Machine-learning estimates, not calculations

| Crystal | Theory | Ideal work of separation [J/m2] |
|---|---|---|
| monoclinic Pd$_{5}$B$_{2}$ (100) on top of cubic Cu (110) | estimated r²SCAN+rVV10 | 2.91 |
| cubic TiN (100) on top of cubic AcH$_{2}$ (110) | estimated r²SCAN+rVV10 | 1.21 |